To the reader: each result here is what a machine-learned model estimates the named functional would give, not a calculation or measurement. Some random noise has been added.

For Au (001) deposited over Al at an areal density of 9.9 nm^-2 on TaN-terminated Ta2N (10-11) (remark: this method has passed no lab check, and failed one on pairs that react), we find the ML-estimated r2SCAN+rVV10 relaxed adhesion energy (work per area to split the interface, minimized over which surface keeps the impurity) to be 2.66 J m⁻².
According to ML-estimated HSE06, the Eb for neutral pair from neutral constituents (energy released on pairing) for the Hf–vacancy pair in cubic diamond (C) equals 8.4 eV.
With exchange and correlation described by ML-estimated HSE06, the binding energy Eb (neutral pair from neutral constituents, > 0 is attractive) for the Zn_Si–Zn_Si center in elemental silicon is 1.1 eV.
Evaluating the bulk-to-interface transfer energy (dopant energy at the best interface site minus that in the semiconductor) for the HfGe/Si (110) heterointerface hosting Ga on the Si sublattice (remark: an idealized interface) with ML-estimated r2SCAN gives about -0.92 eV.
Our ML-estimated HSE06 estimate of the binding energy (positive if they attract) (between neutral defects) for the Na–Br complex (Na_Si–Br_C) in 4H-CSi is about 5.1 eV.
For a system consisting of the Er5Si3 (Mn5Si3 type)/Si (111) heterointerface hosting a substitutional S atom (remark: an idealized interface), the ML-estimated r2SCAN interfacial dopant segregation energy is -5.0 eV.
The value we adopt for the ML-estimated r2SCAN work of separation of the Li (110)/B-terminated TiB2 (0001) junction incorporating B at an areal density of 8.8 nm^-2 (remark: not checked against measurements) is about 2.7 J m⁻².
Applied to the Li_{Ga}–C_{N} complex in alpha-GaN, ML-estimated HSE06 gives the binding energy of the complex (energy cost of separating the pair) for neutral defects as about 0.54 eV.
Estimated segregation energy (best interface site versus semiconductor bulk, negative values favour pile-up) for an interface between amorphous Al2O3 and Si3Ge (001) containing the In_Si substitutional defect (remark: an idealized interface; a learned potential made the glass) (ML-estimated r2SCAN): -0.87 eV.
Evaluating the work of separation after relaxation for Au (111) bonded to Sr-terminated SrHfO3 (101) with 0.41 ML of F in between (remark: not checked against measurements) with ML-estimated r2SCAN gives 0.67 J m⁻².
Property: binding energy of the complex (neutral pair from neutral constituents, > 0 is attractive); system: a missing phosphorus atom paired with vanadium in an interstitial position in zinc-blende indium monophosphide (#216); ML-estimated HSE06 value: about 2.26 eV.
Using ML-estimated r2SCAN, we find that the interface segregation energy for one Zr atom in an interstitial position at the interface between amorphous Al0.9Mg0.1O1.45 and SiGe (100) (remark: an idealized interface; a learned potential made the glass) is -3.6 eV.
